compound	space group	case	theory	remark	result
cubic Si	No. 227	substitutional vanadium dopant	ML-HSE	further charges may be stable	(0/−1) CTL above the VBM 0.72 eV
calcium stannate (010) (Pnma) deposited on copper tantalum telluride (100) (P-43m)	-	-	ML-r2SCAN+rVV10	this method failed a lab check	work of separation 0.91 J/m²
amorphous 58.7In2O3-36.5SnO2-4.8ZnO (mol%)	-	-	ML-r2SCAN+rVV10	a learned potential made the glass	density (d) 6.80 g cm⁻³
strontium metaniobate (101) (P21/c) with a SrGa4(112) (I4/mmm) overlayer	-	-	ML-r2SCAN+rVV10 with HSE06 band edges	this method failed a lab check	n-type barrier height 0.23 eV
Immm K2PtS2(011) on Pm-3m BaSnO3(100), fit 2	-	-	ML-r2SCAN+rVV10 with HSE06 band edges	-	valence-band edge of K2PtS2 above that of BaSnO3 2.01 eV
rhombohedral Tl3InSb2Te2Se4(0001) surface	No. 146	-	ML-r2SCAN+rVV10	-	γ_surf 0.26 J/m²
a-SiO2 with a MgSi metal gate	-	-	ML-r²SCAN	a learned potential made the glass; this method failed a lab check	Φ_m,eff 3.37 eV
tetragonal SrTe3O8	No. 84	C_O defect, in the growth environment that most promotes this defect	ML-r2SCAN with HSE06 band edges	further charges may be stable	ΔH_f (E_F = E_VBM + E_g/2) 6.61 eV